Surrogate-model predictions

{"formula": "tetragonal MnIr(101)/monoclinic ScNbO4(010) stack", "xc": "estimated r2SCAN+rVV10", "remark": "this method failed a lab check: work of separation", "ideal work of separation (W_sep) [J m⁻²]": 1.34}
{"formula": "P4/mmm CoPt(101) on P42/mnm TiO2(101)", "xc": "estimated r2SCAN+rVV10", "remark": "this method failed a lab check: work of separation", "ideal work of separation (W_sep) [J m⁻²]": 1.72}
{"formula": "tetragonal CuGaS2(110)/cubic LaAlO3(110) stack", "xc": "estimated r2SCAN+rVV10", "ideal work of separation (W_sep) [J m⁻²]": 1.33}
{"formula": "orthorhombic Ca2Ge(001)/tetragonal TeO2(100) stack", "xc": "estimated r2SCAN+rVV10", "ideal work of separation (W_sep) [J m⁻²]": 2.62}
{"formula": "tetragonal WSi2(110)/fcc Co(100) stack", "xc": "estimated r2SCAN+rVV10", "ideal work of separation (W_sep) [J m⁻²]": 4.43}
{"formula": "Rh(001) on Sr-ended SrZrO3(010) (orthorhombic perovskite structure)", "xc": "estimated r2SCAN+rVV10", "remark": "this method failed a lab check: a work of adhesion's change between two substrates", "separation work [J m⁻²]": 1.35}
{"formula": "orthorhombic Sb2Se3(100)/sulvanite-type Cu3TaTe4(100) stack", "xc": "estimated r2SCAN+rVV10", "ideal work of separation (W_sep) [J m⁻²]": 0.43}
{"formula": "cubic ThN(100)/orthorhombic SrNbO3(010) stack", "xc": "estimated r2SCAN+rVV10", "ideal work of separation (W_sep) [J m⁻²]": 2.31}